Estimates, from a fitted model

For each compound: ML-estimated energy gap [eV]; ML-estimated shear modulus μ [GPa]; ML-estimated thermal conductivity [W/(m K)]; ML-estimated relative permittivity; ML-estimated melting point [K]
La₃SbS₅Br₂, 2.57 20.7 0.76 16 1360
Ba2HgTe3, 1.47 16.0 0.56 16 1286
MnBi₄Se₇, 0.33 19.3 0.9 59 1035
Sn₂BiI₃O₂, 1.55 12.8 0.70 28 755
MgNd₂FeSe₅, 0.94 28.9 0.9 23 1497
Ga2HgBi3Se7I3, 1.46 13.2 0.41 24 913
NaTm0.9Sc0.1O2, 6.04 62 4.0 13 2127
Ag₀.₉₅Li₀.₀₅BiS₂, 0.92 17.3 0.39 77 1013